Surrogate-model predictions for materials that may not exist (not simulated directly)

When bilayer PbF4 is calculated with ML-r²SCAN+rVV10 (remark: this method failed a lab check), the work of separation W_sep is 0.44 J/m2. When amorphous SiO2/HfO2 with an oxide layer of 75% Ti and 25% P is calculated with ML-r²SCAN (remark: a learned potential made the glass; this method failed a lab check; the HfO2 is largely crystalline), the gate threshold voltage shift is -0.21 V. When the a-Hf₀.₆La₀.₄O₁.₅₄N₀.₁₇/InSb insulator-semiconductor interface is calculated with ML-r²SCAN with hybrid band edges (remark: a learned potential made the glass; this method failed a lab check), the conduction-edge offset (Hf₀.₆La₀.₄O₁.₅₄N₀.₁₇ relative to InSb) is 3.1 eV. We ran ML-r²SCAN+rVV10 on a SrN₂O₆(100) [Pa3̄]/SrTiO₃(100) [Pm3̄m] junction, lattice match 2 (remark: this method failed a lab check) and found that its W_sep is 0.6 J/m2. When BaSnSi₃O₉ in I4̄2d, #122 is calculated with ML-r²SCAN, the electronic dielectric constant is 2.8. When the (111) surface of Eu2CoH6 in Fm-3m is calculated with ML-r²SCAN, the work function is 2.0 eV. When amorphous Se₆₈Si₃₂ is calculated with ML-r²SCAN+rVV10 (remark: a learned potential made the glass), the modulus of elasticity in tension is 12 GPa. We ran ML-HSE on KV₂AsO₈ in C2/m, #12 and found that its estimated energy gap is 4.1 eV.